Machine-learning estimates for known or invented materials (not simulated directly):

[ML-HSE06 hybrid DFT] K2YNpSe4 (P2/m), Np vacancy (remark: further charges may be stable): transition level ε(0/-1) measured from the VBM = 0.40 eV
[ML-r2SCAN with HSE06 band edges] Li6PbWSe8 (F-43m, #216), point defect V(W) (remark: further charges may be stable): transition level ε(0/-1) measured from the VBM = 1.53 eV
[ML-r2SCAN with HSE06 band edges] ZnPtF6 (R-3), Al on Zn's site (remark: further charges may be stable): transition level ε(0/-1) measured from the VBM = 3.71 eV
[ML-HSE06 hybrid DFT] YF3 (Pnma), Sc on Y's site (remark: further charges may be stable): transition level ε(0/-1) measured from the VBM = 8.24 eV
[ML-HSE06 hybrid DFT] Be2GeSiP4 (I-4, #82), point defect C(P) (remark: further charges may be stable): transition level ε(0/-1) measured from the VBM = 0.06 eV
[ML-r2SCAN with HSE06 band edges] Zn3SeS2 (Cc), O on Se's site (remark: further charges may be stable): transition level ε(0/-1) measured from the VBM = 2.87 eV
[ML-r2SCAN+rVV10 with HSE06 band edges] Cs7MgTe5F23 (P-1, #2), point defect Sb(Te) (remark: further charges may be stable): transition level ε(0/-1) measured from the VBM = 1.70 eV
[ML-HSE06 hybrid DFT] SrY2O4 (Pnma), N on O's site (remark: further charges may be stable): transition level ε(0/-1) measured from the VBM = 2.12 eV
[ML-HSE06 hybrid DFT] CoAs3 (Im-3, #204), point defect Sn(As) (remark: further charges may be stable): transition level ε(0/-1) measured from the VBM = 0.00 eV
[ML-r2SCAN+rVV10 with HSE06 band edges] Mg2SnPo4 (I-4, #82), point defect Po(Mg) (remark: further charges may be stable): transition level ε(0/-1) measured from the VBM = 0.92 eV
[ML-r2SCAN+rVV10 with HSE06 band edges] CsHoCdTe3 (Cmcm, #63), point defect In(Ho) (remark: further charges may be stable; 4f levels left out): transition level ε(0/-1) measured from the VBM = 1.56 eV
[ML-r2SCAN with HSE06 band edges] CdZn4Se5 (R3m, #160), point defect Li(Zn) (remark: further charges may be stable): transition level ε(0/-1) measured from the VBM = 0.10 eV